Rough figures, taken from calculations and perturbed at random

Calculations on Sc occupying one Hf site immediately neighbouring substitutional Nb on the Hf site in monoclinic HfO2 with approximate HSE06 yield a charge-neutral pair binding energy of 3.31 eV.